Estimates, from a fitted model

For each compound: ML-estimated bulk modulus B [GPa]; ML-estimated shear modulus [GPa]; ML-estimated Debye temperature θ_D [K]; ML-estimated Young modulus [GPa]; ML-estimated highest phonon frequency [cm⁻¹]
Na2Mg14S9: 52, 25.9, 414, 66, 355
Bi0.65Te0.35Pd: 91, 22.6, 162, 65, 169
Nb0.3Mo0.7B2 [#191]: 285, 189, 746, 467, 844
GeH2 (germanium dihydride) [#136]: 12.2, 10.0, 252, 24.4, 2278
K0.96Rb0.04B5.67 [#221]: 126, 96, 842, 232, 1212
Cu2Ag3P4Os2: 127, 47.2, 256, 125, 417
Ta3Bi7: 68, 31.7, 172, 84, 172
Ru0.05Ti0.95: 108, 42.8, 366, 112, 271
CoAuSe4: 52, 28.8, 231, 71, 274
Sc0.7Ga0.3P: 87, 52, 436, 129, 369
RbEu(MnAs)4: 34.4, 22.6, 219, 55, 257
Zn0.15Fe0.85O: 158, 52, 455, 141, 561
ZnGeAs0.8P1.2: 75, 46.8, 375, 117, 381
CeRh4P12: 156, 93, 513, 232, 477
Fe(NO3)3: 22.9, 11.5, 281, 29.8, 1678
Sc5V2O12: 154, 69, 567, 187, 840
Mn2AlC: 137, 93, 589, 224, 652
BaNiSbF: 58, 24.9, 224, 64, 273
Ti6Be4Al2O19: 182, 96, 747, 261, 947
YPdIn: 91, 30.7, 223, 84, 190
NH4V4O6I: 72, 35.7, 382, 94, 2185
CP: 109, 101, 757, 238, 1037
As0.02Sb0.98: 39.8, 22.4, 207, 59, 157
AgCoMnO4: 135, 38.1, 339, 101, 685
CsSrPO4: 53, 26.9, 315, 66, 1061
MgNb4: 142, 38.8, 269, 105, 287
Al9Na4Se9 [#14]: 33.1, 18.0, 248, 44.6, 427
Ta3V3Fe2Si2O21: 122, 53, 462, 141, 1052
Sr2Al2S5 [#46]: 54, 26.9, 318, 68, 521
PSiSe [#129]: 20.3, 15.1, 228, 38.0, 564
Mg0.4Fe0.6SO4: 65, 43.8, 508, 105, 1255
YGePd: 112, 54, 302, 142, 229